Properties predicted by machine learning for real and hypothetical materials (not first-principles results)

When amorphous SiO<sub>2</sub> covered by crystalline Zr<sub>3</sub>Mg is calculated with ML-r²SCAN (remark: a learned potential made the glass), the rigid work of separation is 2.76 J/m2.

When Cr<sub>2</sub>ZrTe<sub>4</sub> [C2/m, no. 12] is calculated with ML-r2SCAN+rVV10, the modulus of rigidity (G) is 32.1 GPa.